{"formula": "tetragonal yttrium potassium telluride (YKTe2)", "sg": "I-42d, tetragonal", "case": "Te vacancy (V_Te)", "xc": "ML-HSE06", "remark": "further charges may be stable", "transition level above valence band (0/-1) [eV]": 2.88}